# Values estimated by a neural network for possibly hypothetical materials (not calculations)

With ML-r²SCAN with hybrid band edges, we obtain for an a-TaO1.82N0.45 gate dielectric on GaN (remark: a learned potential made the glass; this method failed a lab check) a CBO (insulator relative to the semiconductor) of 0.81 eV.

With ML-r²SCAN with hybrid band edges, we obtain for an a-Mg0.6Lu0.4O1.2 gate dielectric on 1L MoSe2 (remark: a learned potential made the glass; this method failed a lab check) a CBO (insulator relative to the semiconductor) of 2.74 eV.